Surrogate-model predictions

film of NiAs (10-10) on V3Si (100) / ML-r2SCAN+rVV10 / work of separation 3.3 J/m²
Pm-3m SrMg(110) on P4/nmm AgLaOS(102) / ML-r2SCAN+rVV10 (remark: this method failed a lab check: work of separation) / work of separation 1.3 J/m²
film of PdCu3 (100) on TiC (100) / ML-r2SCAN+rVV10 / work of separation 2.71 J/m²
film of V3Sb (100) on α-W (100) / ML-r2SCAN+rVV10 / work of separation 5.46 J/m²
film of Ni (100) on IrSi (101) / ML-r2SCAN+rVV10 / work of separation 4.15 J/m²
Ti-terminated PbTiO3 (100) with a NiAl (110) overlayer / ML-r2SCAN+rVV10 (remark: this method failed a lab check: a work of adhesion's change between two substrates) / work of separation 1.61 J/m²
TiSi (110) with an Al (001) overlayer / ML-r2SCAN+rVV10 (remark: this method has passed no lab check, and failed one on pairs that react) / work of separation 2.21 J/m²
film of rhombohedral Al2O3 (01-12) on Cu2ZnGeSe4 (101) / ML-r2SCAN+rVV10 / work of separation 0.57 J/m²
Im-3m Na(111) on Fm-3m Au(111) / ML-r2SCAN+rVV10 / work of separation 1.57 J/m²
film of AgYTe2 (001) on SiO2 (110) (I-42d) / ML-r2SCAN+rVV10 / work of separation 1.36 J/m²
film of Cu3NbS4 (100) on CaCO3 (10-14) / ML-r2SCAN+rVV10 / work of separation 0.64 J/m²
film of CuAl2 (211) on Ca2PI (10-14) / ML-r2SCAN+rVV10 (remark: this method failed a lab check: work of separation) / work of separation 1.03 J/m²
film of TbMg (100) on YIr2 (100) / ML-r2SCAN+rVV10 / work of separation 3.93 J/m²
film of ScS (100) on KErTe2 (11-20) / ML-r2SCAN+rVV10 (remark: this method failed a lab check: work of separation) / work of separation 0.6 J/m²
film of Ti4O5 (001) on PdHg (101) / ML-r2SCAN+rVV10 / work of separation 1.83 J/m²
film of MnSb (10-10) on Mo3Ge (100) / ML-r2SCAN+rVV10 / work of separation 2.89 J/m²
film of ScNi2 (100) on WN (0001) / ML-r2SCAN+rVV10 / work of separation 5.02 J/m²
film of TaAs (101) on PtGe2 (110) / ML-r2SCAN+rVV10 / work of separation 1.8 J/m²
film of FeSn (0001) on V5Si3 (101) / ML-r2SCAN+rVV10 / work of separation 3.95 J/m²
Pm-3m FeRh(110) on Fm-3m NaCl(100) / ML-r2SCAN+rVV10 (remark: this method failed a lab check: work of separation) / work of separation 0.47 J/m²
SrF2 (110) with a Sr (001) overlayer / ML-r2SCAN+rVV10 (remark: this method failed a lab check: a work of adhesion's change between two substrates) / work of separation 0.5 J/m²
Pm-3m NbIr3(110) on Pnma Pt2Ge3(100) / ML-r2SCAN+rVV10 / work of separation 4.26 J/m²
Fm-3m HfO2(111) on Pnma SrCaGe(001) / ML-r2SCAN+rVV10 / work of separation 0.95 J/m²
film of Ti6O (10-10) on ScSe (100) / ML-r2SCAN+rVV10 / work of separation 1.91 J/m²